Machine-learning estimates, not calculations

{"formula": "Fd-3m YNi2(111) on P6/mmm LaGa2(0001)", "xc": "ML-predicted r2SCAN+rVV10", "work of separation [J/m²]": 2.91}
{"formula": "Imma BaAg₂ (011)/Im3̄m Ta (110) interface", "xc": "ML-predicted r2SCAN+rVV10", "work of separation [J/m²]": 1.9}
{"formula": "R-3c Ti2O3(0001) on P-3m1 Co2AlSi2(0001)", "xc": "ML-predicted r2SCAN+rVV10", "work of separation [J/m²]": 2.09}
{"formula": "Pm-3m Cu3Au(111) on P-3m1 PtS2(0001)", "xc": "ML-predicted r2SCAN+rVV10", "remark": "this method failed a lab check: work of separation", "work of separation [J/m²]": 1.24}
{"formula": "I4/mmm In (001)/Fm3̄m K₂PdCl₆ (110) interface", "xc": "ML-predicted r2SCAN+rVV10", "remark": "this method failed a lab check: work of separation", "work of separation [J/m²]": 0.8}
{"formula": "C2 Ni₅Ge₃ (110)/Pmn2₁ Ag₃AsS₄ (110) interface", "xc": "ML-predicted r2SCAN+rVV10", "remark": "this method failed a lab check: work of separation", "work of separation [J/m²]": 1.65}
{"formula": "Pm3̄m YMg (100)/Fm3̄m HoTe (100) interface", "xc": "ML-predicted r2SCAN+rVV10", "work of separation [J/m²]": 1.45}
{"formula": "P3̄m1 La₂O₂S (0001)/R3̄m NaLuS₂ (0001) interface", "xc": "ML-predicted r2SCAN+rVV10", "work of separation [J/m²]": 0.52}
{"formula": "P2₁/c Co₂Al₉ (101)/P6₃/mmc CrSb (0001) interface", "xc": "ML-predicted r2SCAN+rVV10", "work of separation [J/m²]": 2.19}
{"formula": "Pnma CaZrO₃ (100)/Pbam Bi₂Al₄O₉ (010) interface", "xc": "ML-predicted r2SCAN+rVV10", "work of separation [J/m²]": 0.65}
{"formula": "Fd3̄m LaPt₂ (110)/Cmcm LaRh (001) interface", "xc": "ML-predicted r2SCAN+rVV10", "work of separation [J/m²]": 2.57}
{"formula": "Fddd TiGe₂ (010)/Fm3̄m ScS (100) interface", "xc": "ML-predicted r2SCAN+rVV10", "work of separation [J/m²]": 1.09}
{"formula": "Cmcm ZrGe₂ (010)/Fd3̄m LuRh₂ (111) interface", "xc": "ML-predicted r2SCAN+rVV10", "work of separation [J/m²]": 3.76}
{"formula": "P3121 BaZnO2(01-12) on Immm RbO(001)", "xc": "ML-predicted r2SCAN+rVV10", "work of separation [J/m²]": 0.36}
{"formula": "I4̄2m Cu₂HgSiTe₄ (001)/I4/mmm Ba₂SnO₄ (001) interface", "xc": "ML-predicted r2SCAN+rVV10", "work of separation [J/m²]": 0.76}
{"formula": "P6/mmm LaCu₂ (101̄1)/Pm3̄m ScRh₃ (100) interface", "xc": "ML-predicted r2SCAN+rVV10", "work of separation [J/m²]": 3.73}
{"formula": "Fd-3m MgAl2O4(110) on Pm-3m TlBr(110)", "xc": "ML-predicted r2SCAN+rVV10", "work of separation [J/m²]": 0.67}
{"formula": "Fm3̄m Fe₃Al (100)/P6₃/mmc Ho (101̄0) interface", "xc": "ML-predicted r2SCAN+rVV10", "work of separation [J/m²]": 3.36}
{"formula": "Im3̄m K (100)/Fm3̄m Ag (111) interface", "xc": "ML-predicted r2SCAN+rVV10", "work of separation [J/m²]": 0.88}
{"formula": "film of Be (0001) on YF₃ (001)", "xc": "ML-predicted r2SCAN+rVV10", "remark": "this method failed a lab check: a work of adhesion's change between two substrates", "work of separation [J/m²]": 0.53}
{"formula": "CuPd(110) on SrF2(111) (fluorite structure)", "xc": "ML-predicted r2SCAN+rVV10", "remark": "this method failed a lab check: a work of adhesion's change between two substrates", "work of separation [J/m²]": 0.58}
{"formula": "Fm-3m PbS(100) on P42/mnm ZnF2(100)", "xc": "ML-predicted r2SCAN+rVV10", "work of separation [J/m²]": 0.41}
{"formula": "film of Cd (0001) on corundum-type In₂O₃ (0001)", "xc": "ML-predicted r2SCAN+rVV10", "remark": "this method failed a lab check: a work of adhesion's change between two substrates", "work of separation [J/m²]": 1.14}
{"formula": "Pm-3m RuAl(111) on I-42d ZnSnAs2(110)", "xc": "ML-predicted r2SCAN+rVV10", "remark": "this method failed a lab check: work of separation", "work of separation [J/m²]": 3.38}